Estimates, from a fitted model

Columns: ML-estimated band-gap energy [eV]; ML-estimated energy of formation [eV/atom]; ML-estimated modulus of rigidity [GPa]; ML-estimated Young's modulus [GPa]
Ge0.09TePb0.91: 0.30 -0.34 23.2 60
Cd0.95Ge0.05Al2S4: 3.83 -1.20 22.7 59
Cd0.05F2Zn0.95: 7.76 -2.62 36.3 100
SiCd2Te2Se2: 1.95 -0.51 15.8 41
Cs0.9I3PbRb0.1: 1.85 -1.07 6.4 16
Pb0.96Sr0.04Te0.45Se0.35S0.2: 0.39 -0.48 24.7 62
Eu0.08Gd1.92O3: 5.39 -3.78 59 160
K2La1.98Pr0.02Ti3O10: 3.44 -3.32 66 170
GaGeAgTe4 (I-4): 0.86 -0.23 16.9 43
Ca2Sb2S3O2: 2.20 -1.70 20.7 52
Lu4Si2S3O7: 3.68 -3.16 64 160
MgGeP2: 2.08 -0.41 32.9 90
CuAg2I4: 2.02 -0.35 6.1 17
CaGd4O7: 5.49 -3.70 66 160
Nd3SbO7: 4.44 -3.20 77 190
SrAs2PbO8 (C2/c): 2.82 -1.74 33.1 80
CuNiSF: 1.65 -1.03 36.4 100
Tl3In13Te21: 1.08 -0.41 11.9 31
Dy4TiS0.04Se3.96O4: 0.26 -2.89 38.9 100
Ag0.1Li0.9Cl: 6.17 -1.95 15.2 38
tetragonal SrCu0.2V0.8SF (P4/nmm): 1.18 -2.51 39.7 100
RbTbZnSe3: 2.46 -1.60 17.1 43
Eu3Sb3.4As0.6S9: 1.30 -1.11 18.3 46
Al0.56Ga0.44P: 2.39 -0.67 51 130
monoclinic ClFHg3S2 (C2): 2.67 -0.69 12.2 33
Tl3CsTe2: 0.90 -0.55 8.8 23
Mn2CoO4: 1.81 -1.85 58 150
Cd0.1Zn0.9S: 3.39 -1.02 30.4 80
Rb0.7Cs0.3GdZnS3: 3.59 -1.76 19.4 48
SiB2.91Ni0.09 (Imma): 1.87 -0.11 129 310
NiAl2H8: 3.29 -0.02 26.4 66
CuSc2O4: 1.93 -2.99 66 180